Estimates from a network trained on simulations.

iron-tungsten-boron glass (56 at.% Fe, 13 at.% W and 31 at.% B)
functional: ML-r²SCAN
remark: a learned potential made the glass
density: 9.41 g/cm³

Fe3SeGe(0001) surface [R-3m, #166]
functional: ML-r²SCAN
surface energy: 0.37 J/m²